Machine-learning estimates, not calculations

1. monoclinic HfO2, (Fe_{i}–N_{i}) defect complex: surrogate HSE06 (remark: shallow levels aren't counted) transition level above valence band (+1/0) 2.91 eV
2. wurtzite GaN (P6_3mc, hexagonal), defect pair of a substitutional Fe impurity at the Ga site and a vanadium interstitial: surrogate HSE06 binding energy (positive if they attract) (Fermi level at the valence band's top) 0.18 eV